amorphous zinc phosphorus gallium oxide (P/(Zn+P+Ga) = 0.18, Ga/(Zn+P+Ga) = 0.07) was studied in ML-r2SCAN+rVV10 (remark: a learned potential made the glass), where its density equals 4.8 g/cm3.
Within ML-r2SCAN+rVV10, amorphous silicon strontium indium oxide (Sr/(Si+Sr+In) = 0.28, In/(Si+Sr+In) = 0.26) (remark: a learned potential made the glass) is found to have a density of 4.2 g/cm3.
Within ML-r2SCAN+rVV10, amorphous MgBaON (48.9 at.% Mg, 8 at.% Ba, 15.5 at.% O and 27.6 at.% N) (remark: a learned potential made the glass) is found to have a density of 3.4 g/cm3.
amorphous AlSiON (41.5 at.% Al, 5.7 at.% Si, 11.1 at.% O and 41.7 at.% N) was studied in ML-r2SCAN+rVV10 (remark: a learned potential made the glass), where its density equals 3.1 g/cm3.
amorphous Ge–Sb–Te–Se (42 at.% Ge, 25 at.% Sb, 11 at.% Te and 22 at.% Se) was studied in ML-r2SCAN+rVV10 (remark: a learned potential made the glass), where its density equals 5.4 g/cm3.
amorphous Si76Zn13B11 oxynitride with 20% N was studied in ML-r2SCAN+rVV10 (remark: a learned potential made the glass), where its density equals 2.6 g/cm3.
Within ML-r2SCAN+rVV10, amorphous N53Si47 oxynitride with 28% N (remark: a learned potential made the glass) is found to have a density of 3.1 g/cm3.
amorphous Mo–Al–B (65 at.% Mo, 4 at.% Al and 31 at.% B) was studied in ML-r2SCAN (remark: a learned potential made the glass), where its density equals 8.7 g/cm3.
amorphous Mg–Nb–B (66 at.% Mg, 18 at.% Nb and 16 at.% B) was studied in ML-r2SCAN (remark: a learned potential made the glass), where its density equals 2.9 g/cm3.
Within ML-r2SCAN+rVV10, amorphous hafnium aluminum boron oxide (Al/(Hf+Al+B) = 0.17, B/(Hf+Al+B) = 0.11) (remark: a learned potential made the glass) is found to have a density of 8.0 g/cm3.
Within ML-r2SCAN+rVV10, amorphous aluminum lanthanum germanium oxide (La/(Al+La+Ge) = 0.15, Ge/(Al+La+Ge) = 0.07) (remark: a learned potential made the glass) is found to have a density of 3.9 g/cm3.
Within ML-r2SCAN+rVV10, amorphous Al81Zr14Hf5 oxide (remark: a learned potential made the glass) is found to have a density of 4.0 g/cm3.